According to ML-r2SCAN meta-GGA, AuAsO₃ (Pnna, no. 52) has a direction-averaged coefficient of linear thermal expansion (CLTE) at 300 K of 14.2 ppm/K.
At the ML-r2SCAN meta-GGA level, the (100) Ti₂NbZn₂Mo surface (Amm2, no. 38) shows a vacuum work function of 4.06 eV.
According to ML-r2SCAN+rVV10, C₂₄H₁₂N₂S₂ (P-1, no. 2) has a mh* of 3.4 m_e.
According to ML-r2SCAN meta-GGA, Cr₇FeCoTe₁₄ (R3, no. 146) has a Drude plasma energy ħΩ_p of 1.49 eV.
According to ML-r2SCAN+rVV10, the (0001) CdAlSbS surface (R3m, no. 160) has a surface energy σ of 0.73 J m-2.
At the ML-HSE06 hybrid DFT level, a P vacancy (V(P)) in WFe₂P₁₂ (R3, no. 146) (remark: further charges may be stable) shows a (-/0) level relative to the valence band maximum of 0.60 eV.
According to ML-r2SCAN+rVV10, Mg6GeAs2Pb3O16 (C2) has a modulus of rigidity (G) of 51 GPa.
According to ML-r2SCAN+rVV10 with HSE06 band edges, rhombohedral Al₂O₃ (0001) contacted by LiTl (110) (remark: this method failed a lab check) has an n-type barrier height of 3.73 eV.
According to ML-r2SCAN meta-GGA, GaN (000-1) contacted by MgB₂ has an interface energy per unit area of 0.41 J m-2.
At the ML-DD-RSH-CAM level, an O vacancy (V(O)) in tricalcium silicate (P4/ncc, no. 130) (remark: further charges may be stable) shows a (0/+) level relative to the valence band maximum of 5.93 eV.
According to ML-r2SCAN with HSE06 band edges, diamond (100) contacted by LaSi₂ (remark: this method failed a lab check) has an n-type barrier height of 4.35 eV.
At the ML-r2SCAN meta-GGA level, ScTiTaO6 (P42nm) shows an ε∞ of 5.45.